Machine-learning estimates, not calculations

At the surrogate HSE06 hybrid DFT level, the Re_Ga–Cu_Ga pair in monoclinic Ga2O3 shows a binding energy (positive if they attract) (between neutral defects) of 3.34 eV.
At the ML-predicted HSE06 hybrid DFT level, the Ga_O–Ba_Zr pair in monoclinic ZrO2 (P2_1/c) shows a binding energy (positive if they attract) (Ba_Zr(-2) + Ga_O(-1) → Ba_Zr–Ga_O(-3)) of 0.26 eV.
According to surrogate HSE06 hybrid DFT, the O_i–Te_O pair in alpha-Al2O3 has a binding energy (positive if they attract) (Te_O(0) + O_i(-2) → Te_O–O_i(-2)) of 0.73 eV.
At the ML-estimated HSE06 hybrid DFT level, Zn on Si's site next to interstitial Na in diamond cubic Si (Fd-3m) shows a binding energy (positive if they attract) (Fermi level at the valence band's top) of 0.43 eV.
At the ML-HSE06 hybrid DFT level, the Mn_i–Mg_Si pair in 4H-SiC shows a binding energy (positive if they attract) (Mg_Si(0) + Mn_i(+2) → Mg_Si–Mn_i(+2)) of 2.29 eV.
At the estimated HSE06 hybrid DFT level, the F_i–Sc_In pair in ZnGaInO4 (P2/m) (atomically ordered alloy) shows a binding energy (positive if they attract) (Fermi level at the conduction band's bottom) of 0.25 eV.
At the surrogate HSE06 hybrid DFT level, Ba on Sr's site next to Mg on Ti's site in tetragonal SrTiO3 (I4/mcm) shows a binding energy (positive if they attract) (between neutral defects) of 0.02 eV.
At the surrogate HSE06 hybrid DFT level, Ag on Be's site next to P on O's site in alpha-BeO shows a binding energy (positive if they attract) (Ag_Be(+1) + P_O(+3) → Ag_Be–P_O(+4)) of 3.23 eV.
According to ML-HSE06 hybrid DFT, the S_O–Nb_Zn pair in wurtzite ZnO (P6_3mc) has a binding energy (positive if they attract) (Nb_Zn(+3) + S_O(0) → Nb_Zn–S_O(+3)) of -0.11 eV.
According to ML-estimated HSE06 hybrid DFT, Fe on Ga's site next to Mn on Ga's site in wurtzite GaN (P63mc) has a binding energy (positive if they attract) (Fe_Ga(0) + Mn_Ga(+1) → Fe_Ga–Mn_Ga(+1)) of 0.28 eV.
At the surrogate HSE06 hybrid DFT level, the Ti_W–La_W pair in 2H-WSe2 (P6_3/mmc) shows a binding energy (positive if they attract) (La_W(+1) + Ti_W(0) → La_W–Ti_W(+1)) of 0.96 eV.
According to ML-HSE06 hybrid DFT, the Cu_i–B_Hf pair in m-HfO2 has a binding energy (positive if they attract) (B_Hf(-1) + Cu_i(-1) → B_Hf–Cu_i(-2)) of 1.98 eV.
At the ML-estimated HSE06 hybrid DFT level, the F_i–Na_Hf pair in hafnon (HfSiO4) shows a binding energy (positive if they attract) (Na_Hf(0) + F_i(0) → Na_Hf–F_i(0)) of 1.92 eV.
According to surrogate HSE06 hybrid DFT, the H_i–Te_C pair in diamond (C) has a binding energy (positive if they attract) (Te_C(0) + H_i(-1) → Te_C–H_i(-1)) of 0.83 eV.
At the surrogate HSE06 hybrid DFT level, Al on Zr's site next to B on Zr's site in HfZrO4 (Pc) (an ordered alloy) shows a binding energy (positive if they attract) (Al_Zr(0) + B_Zr(+1) → Al_Zr–B_Zr(+1)) of 1.29 eV.
According to ML-predicted HSE06 hybrid DFT, the Ni_i–Si_Al pair in wurtzite AlN (P6_3mc) has a binding energy (positive if they attract) (Si_Al(+1) + Ni_i(-1) → Si_Al–Ni_i(0)) of 1.03 eV.
According to surrogate HSE06 hybrid DFT, the Sc_Si–B_Si pair in alpha-quartz SiO2 has a binding energy (positive if they attract) (B_Si(-1) + Sc_Si(-1) → B_Si–Sc_Si(-2)) of -0.81 eV.
According to surrogate HSE06 hybrid DFT, the P_N–Ga_B pair in hexagonal BN has a binding energy (positive if they attract) (Ga_B(-2) + P_N(0) → Ga_B–P_N(-2)) of 1.31 eV.
According to surrogate HSE06 hybrid DFT, the Be_i–Li_Mo pair in molybdenite (MoS2) (P6_3/mmc) has a binding energy (positive if they attract) (between neutral defects) of 3.84 eV.
According to ML-predicted HSE06 hybrid DFT, the V_O–C_O pair in periclase (MgO) has a binding energy (positive if they attract) (between neutral defects) of 1.41 eV.
At the ML-HSE06 hybrid DFT level, the Mn_i–Be_i pair in diamond-cubic Ge shows a binding energy (positive if they attract) (Be_i(0) + Mn_i(+1) → Be_i–Mn_i(+1)) of 1.16 eV.
According to ML-predicted HSE06 hybrid DFT, the S_O–B_Y pair in cubic Y2O3 (Ia-3) has a binding energy (positive if they attract) (B_Y(-2) + S_O(0) → B_Y–S_O(-2)) of 1.57 eV.
According to estimated HSE06 hybrid DFT, the V_As–F_As pair in zinc-blende AlAs (F-43m) has a binding energy (positive if they attract) (between neutral defects) of 1.1 eV.
At the estimated HSE06 hybrid DFT level, the V_Sb–C_Ga pair in GaSb-I shows a binding energy (positive if they attract) (Fermi level at the conduction band's bottom) of 0.93 eV.